Output of a DFT surrogate for possibly hypothetical materials (not first-principles results).

We ran ML-DFT (r2SCAN) on Sn5Ir4Ag (P4/mmm, No. 123) and found that its shear modulus is 39.9 GPa.